These calculated values have been blurred a little, so none is exact

compound & space group & case & theory & remark & result \\
\hline
InGaZnO4 & P2/m & H migration by the interstitial mechanism, ordered crystalline, charge +1 & approximate DFT (r2SCAN) & - & migration barrier (along [0 1 0]) 0.53 eV \\
ordered zinc-blende SiGe & - & Co$_{\mathrm{i}}$ diffusion, q=0, unpaired electrons: 1 & approximate DFT (r2SCAN) & The lowest form's or the saddle's largest moves, in the smaller cell and then in HSE06, add up to over 0.8 Å, so HSE06's value is less sure; In HSE06 the form with 3 unpaired electrons is 0.11 eV lower, and its own barrier is 0.89 eV & migration barrier (in all three dimensions) 0.35 eV \\
diamond-cubic germanium & - & Ga$_{\mathrm{i}}$ diffusion, q=+1 & approximate DFT (r2SCAN) & - & migration barrier (in all three dimensions) 1.23 eV \\
wurtzite GaN & P63mc & Al on Ga's site next to Mn on Ga's site & approximate hybrid DFT (HSE06) & - & binding energy (positive if they attract) (Fermi level at the valence band's top) -0.34 eV \\
diamond cubic silicon & Fd$\bar{3}$m & indium-antimony pair (In$_{\mathrm{Si}}$–Sb$_{\mathrm{Si}}$) & approximate hybrid DFT (HSE06) & - & binding energy (positive if they attract) (between neutral defects) 1.78 eV \\
alpha-quartz silica & P3$_2$21 & germanium-vacancy pair (Ge$_{\mathrm{Si}}$–V$_{\mathrm{O}}$) & approximate hybrid DFT (HSE06) & - & binding energy (positive if they attract) (between neutral defects) 0.85 eV \\
wurtzite beryllium oxide & - & Ge$_{\mathrm{i}}$ diffusion, q=+4 & approximate DFT (r2SCAN) & In r2SCAN another form that isn't compact lies up to 0.2 eV below the one that the barrier counts from & migration barrier (in all three dimensions) 2.97 eV \\
zinc-blende ZnS & - & diffusion of the N$_{\mathrm{S}}$-V$_{\mathrm{S}}$ complex, q=+1 & approximate DFT (r2SCAN) & - & migration barrier (in all three dimensions) 3.17 eV \\
4H-SiC & P63mc & C on Si's site next to Cl on C's site & approximate hybrid DFT (HSE06) & C_Si–Cl_C(-1) can rearrange into a lower defect; C_Si–Cl_C can rearrange into a lower defect & transition level above valence band (0/-1) 3.01 eV \\
β-silicon nitride & P6$_3$/m & aluminum-oxygen pair (Al$_{\mathrm{Si}}$–O$_{\mathrm{i}}$) & approximate hybrid DFT (HSE06) & - & binding energy (positive if they attract) (Fermi level at the valence band's top) 0.82 eV \\
bixbyite indium oxide & - & Fe$_{\mathrm{i}}$ diffusion, q=+2, unpaired electrons: 4 & approximate hybrid DFT (HSE06) & - & migration barrier (in all three dimensions) 0.33 eV \\
hexagonal lanthanum oxide & - & Pd$_{\mathrm{i}}$ diffusion, q=0 & approximate DFT (r2SCAN) & - & migration barrier (within the (0 0 1) plane) 0.07 eV \\
wurtzite aluminum nitride & - & carbon-carbon pair (C$_{\mathrm{N}}$–C$_{\mathrm{N}}$) & approximate hybrid DFT (HSE06) & C_N–C_N(+4) may not be converged & binding energy (positive if they attract) (C_N(+1) + C_N(+3) → C_N–C_N(+4)) 3.8 eV \\
monoclinic zirconia & - & strontium-tantalum pair (Sr$_{\mathrm{Zr}}$–Ta$_{\mathrm{Zr}}$) & approximate hybrid DFT (HSE06) & the host may rearrange around Sr_Zr–Ta_Zr(+1) & transition level above valence band (+1/-1) 1.18 eV \\
alpha-alumina & - & fluorine-gallium pair (F$_{\mathrm{O}}$–Ga$_{\mathrm{Al}}$) & approximate hybrid DFT (HSE06) & some electrons of Ga_Al(-2) may be the host's own & binding energy (positive if they attract) (F_O(+1) + Ga_Al(-2) → F_O–Ga_Al(-1)) 2.07 eV \\
fluorite-type calcium fluoride & - & Ar$_{\mathrm{i}}$ diffusion, q=0 & approximate DFT (r2SCAN) & - & migration barrier (in all three dimensions) 0.98 eV \\